A single Rh ↔ Sc site swap in Ca3ScRhO6 (calcium scandium rhodium oxide) (#14) (charge: 0) was studied in ML-r²SCAN, where its close anti-site pair energy equals 1.26 eV.
Within ML-r2SCAN+rVV10, a single Al ↔ Mg site swap in MgAlTe2 (magnesium aluminum telluride) (#122) (charge: 0) is found to have a close anti-site pair energy of 0.23 eV.
A single Sr ↔ Si site swap in Cu2SrSiS4 (#23) (charge: 0) was studied in ML-r²SCAN, where its close anti-site pair energy equals 4.62 eV.
Within ML-r²SCAN, Bi and Ti on each other's sites in Ti4MnBi2 (I4/mcm) (charge: 0) is found to have a close anti-site pair energy of 3.08 eV.
Within ML-r²SCAN, a single Ta ↔ Se site swap in Ta2Se (tantalum selenide) (#12) (charge: 0) is found to have a close anti-site pair energy of 3.24 eV.
A single Ti ↔ Cr site swap in PtGaCrTi3CN (#156) (charge: 0) was studied in ML-r²SCAN, where its close anti-site pair energy equals 0.21 eV.
A single Ba ↔ Bi site swap in BaBi2S4 (barium bismuth sulfide) (#12) (charge: 0) was studied in ML-r2SCAN+rVV10, where its close anti-site pair energy equals 0.96 eV.
Al and Au on each other's sites in AuAl5Se8 (P-42m) (charge: 0) was studied in ML-r2SCAN+rVV10, where its close anti-site pair energy equals -0.06 eV.
A single Cr ↔ Ga site swap in intermetallic Cr13Ga3 (#38) (charge: 0) was studied in ML-r²SCAN, where its close anti-site pair energy equals 0.68 eV.
N and O on each other's sites in Ag3NTeO3 (R3c) (charge: 0) was studied in ML-r²SCAN, where its close anti-site pair energy equals 1.59 eV.
Within ML-r²SCAN, a single Al ↔ Hf site swap in intermetallic Zr2HfAl (#225) (charge: 0) is found to have a close anti-site pair energy of 0.44 eV.
A single Hf ↔ Sb site swap in ordered Hf0.5Ti0.5Sb (#51) (charge: 0) was studied in ML-r²SCAN, where its close anti-site pair energy equals 3.04 eV.
Within ML-r²SCAN, a single B ↔ Sc site swap in Sc3B4 (scandium boride) (#166) (charge: 0) is found to have a close anti-site pair energy of 7.37 eV.
A single Li ↔ Nb site swap in intermetallic NbLi2 (#194) (charge: 0) was studied in ML-r²SCAN, where its close anti-site pair energy equals 0.89 eV.
Within ML-r2SCAN+rVV10, a single As ↔ Ni site swap in La2NiAs (lanthanum nickel arsenide) (#62) (charge: 0) is found to have a close anti-site pair energy of 1.83 eV.
A single Cu ↔ B site swap in BCuSb (#129) (charge: 0) was studied in ML-r²SCAN, where its close anti-site pair energy equals 1.81 eV.
Within ML-r²SCAN, a single Zr ↔ Si site swap in Zr5Si2Bi (#140) (charge: 0) is found to have a close anti-site pair energy of 3.44 eV.
A single Ac ↔ Li site swap in LiAc2WO6 (lithium actinium tungsten oxide) (#14) (charge: 0) was studied in ML-r2SCAN+U, where its close anti-site pair energy equals 1.82 eV.
A single F ↔ Ge site swap in RbGeF3 (#33) (charge: 0) was studied in ML-r²SCAN, where its close anti-site pair energy equals 2.78 eV.
A single Bi ↔ Ca site swap in Ca3BiSb (calcium bismuth antimonide) (#59) (charge: 0) was studied in ML-r²SCAN, where its close anti-site pair energy equals 4.57 eV.
A single Ni ↔ Gd site swap in Gd2NiS4 (gadolinium nickel sulfide) (#139) (charge: 0) was studied in ML-r²SCAN, where its close anti-site pair energy equals 2.42 eV.
Within ML-r2SCAN+rVV10, a single P ↔ Se site swap in Cu4P2Se (#9) (charge: 0) is found to have a close anti-site pair energy of 0.34 eV.
Within ML-r²SCAN, a single Ta ↔ Ru site swap in intermetallic TiTaMnRu (#8) (charge: 0) is found to have a close anti-site pair energy of 0.65 eV.
A single P ↔ Sb site swap in Al32Sb21P8N3 (#28) (charge: 0) was studied in ML-r2SCAN+rVV10, where its close anti-site pair energy equals -0.24 eV.
A single Cu ↔ La site swap in CuLaOS (#129) (charge: 0) was studied in ML-r²SCAN, where its close anti-site pair energy equals 6.69 eV.
A single Fe ↔ Pb site swap in intermetallic YFe2Pb2 (#139) (charge: 0) was studied in ML-r²SCAN, where its close anti-site pair energy equals 1.54 eV.
Within ML-r²SCAN, a single Rb ↔ Cr site swap in Cr2MgHf2Li2Rb2O13 (#9) (charge: 0) is found to have a close anti-site pair energy of 5.14 eV.
A single Sc ↔ Si site swap in ScBeSi (scandium beryllium silicide) (#109) (charge: 0) was studied in ML-r²SCAN, where its close anti-site pair energy equals 5.03 eV.
A single Mn ↔ P site swap in MnP2 (manganese phosphide) (#225) (charge: 0) was studied in ML-r²SCAN, where its close anti-site pair energy equals 2.92 eV.
Within ML-r2SCAN+rVV10, a single B ↔ Rb site swap in RbBS2 (#167) (charge: 0) is found to have a close anti-site pair energy of 4.40 eV.
Within ML-r²SCAN, a single N ↔ S site swap in W7Y8Se3S4N2 (#160) (charge: 0) is found to have a close anti-site pair energy of 1.64 eV.
Within ML-r²SCAN, a single Ge ↔ Si site swap in ordered TiGe0.5Si0.5 (#11) (charge: 0) is found to have a close anti-site pair energy of 0.07 eV.